Surrogate-model predictions

Within ML-r2SCAN+rVV10, RuS₂(100) with a cubic PbTiO₃(110) overlayer is found to have a separation work of 0.97 J m⁻².
Within ML-r2SCAN+rVV10, MgSiAs₂(110) with a LaVO₄(010) overlayer is found to have a separation work of 1.06 J m⁻².
Within ML-r2SCAN+rVV10, cubic HfO₂(111) with a CrBr₃(0001) overlayer is found to have a separation work of 0.34 J m⁻².
Si(100) with a V₈N(100) overlayer was studied in ML-r2SCAN+rVV10 (remark: this method failed a lab check: work of separation), where its separation work equals 3.83 J m⁻².
hexagonal GaN(112̄0) with a Rh(110) overlayer was studied in ML-r2SCAN+rVV10 (remark: this method failed a lab check: work of separation), where its separation work equals 2.61 J m⁻².
Within ML-r2SCAN+rVV10, Nd(0001) with a Hf₅Si₃(101̄1) overlayer is found to have a separation work of 2.47 J m⁻².
GaP(110) with a CuAlS₂(110) overlayer was studied in ML-r2SCAN+rVV10, where its separation work equals 1.6 J m⁻².
CaS(100) with a Ga₂AsP(001) [zincblende (100)] overlayer was studied in ML-r2SCAN+rVV10, where its separation work equals 0.85 J m⁻².
SrAg₅(101̄0) with a Sn(100) overlayer was studied in ML-r2SCAN+rVV10, where its separation work equals 1.48 J m⁻².
V₃S(110) with a Ta(111) overlayer was studied in ML-r2SCAN+rVV10, where its separation work equals 4.06 J m⁻².
P21/m Nb2Se3(10-1) on I-43d Y2C3(110) was studied in ML-r2SCAN+rVV10, where its separation work equals 1.83 J m⁻².
Within ML-r2SCAN+rVV10, ScPt(111) with a HoAs(100) overlayer is found to have a separation work of 1.92 J m⁻².